Estimates, from a fitted model

For each compound: ML-estimated Debye temperature [K]; ML-estimated highest optical phonon frequency [cm⁻¹]; ML-estimated heat conductivity [W/(cm K)]
Ni0.75Rh0.25 [Fm-3m] | 428 267 0.88
Hf1.9Ni2Sn1.1 | 318 246 0.146
C4Sn2YbZn6 | 309 677 0.083
Bi2C3O2Y3 | 249 1199 0.089
Bi2Mn3 | 166 204 0.0195
Ba0.6675Sr0.2225Ir4P12 | 394 498 0.070
WMnZrP | 422 409 0.112
ZnCu2GeO2Se2 [P3221] | 266 645 0.0180
iodine(III) fluoride | 174 601 0.0114
HfPTi | 385 397 0.203
K2La12Ni2O21 | 372 650 0.0184
Nb20.39C0.01Ru5.7Ge3.9 | 411 301 0.138
Tm6MnTe2 | 195 178 0.0149
Ce3Sb7In4 | 199 170 0.0225
Rh0.93Ru0.07 | 472 238 0.96
Ba0.595Ca0.255Cu4As12 | 276 271 0.0156
SrCuSn0.4Sb1.6 | 233 185 0.062
HoFe2Sn [Fm-3m] | 312 239 0.071
Ru0.9V0.1 | 488 263 0.412
CrAs2 | 431 319 0.064
PrTl2.9Te0.1 | 147 126 0.184
LaPt0.44P1.56 | 299 356 0.0257
AuFe4Yb | 279 302 0.117
La0.85Nd0.15Pd2Sb2 [P4/nmm] | 211 194 0.122